Estimates, from a fitted model

Columns: ML-estimated highest phonon frequency [wavenumbers]; ML-estimated volume modulus [GPa]; ML-estimated formation enthalpy [eV/atom]
arsenic trifluoride | 690, 9.1, -2.19
AgBa₃Cd₃O₈Y | 600, 100, -2.25
Ho₇N₈Si₁₀ (No. 65) | 690, 135, -1.06
Hg₃V₀.₉Sb₀.₁O₈ | 1000, 45.9, -0.70
FeN₂Y | 680, 153, -1.08
Ta0.72Mn0.28 (Im-3m) | 270, 221, -0.07
TmGe0.04Ni0.96O3 | 620, 185, -2.59
H₄NNbO₄ (No. 88) | 3100, 35.3, -1.39
HgN₂Pb | 600, 90, 0.51
H₉KRbRe | 2000, 15.8, -0.23
Na₀.₅₉₄Li₀.₀₀₆CoO₂ | 710, 82, -1.44
Dy2MnNiO6 | 650, 187, -2.85
Bi₄Ca₅O₁₁ | 620, 54, -2.26
AuPdSe₄ | 250, 42.4, -0.18
Zn₂.₆₈Fe₀.₁Y₀.₁₁O₄ | 680, 140, -1.61
Li2W4S13 | 540, 25.1, -0.64
C₂Mn₄O₁₃Sb₂ | 1300, 113, -1.82
Ba₅S₆Sr | 220, 47.9, -2.40